Q: What does ML-r2SCAN+rVV10 shifted to the HSE06 gap give for TlScSe4 (space group P4/nbm)?
A: The direct absorption onset at α = 1 μm⁻¹ is 2.1 eV.

Q: What does ML-r2SCAN+rVV10 shifted to the HSE06 gap give for HgH6N2 (space group P21/c)?
A: The direct absorption onset at α = 1 μm⁻¹ is 3.7 eV.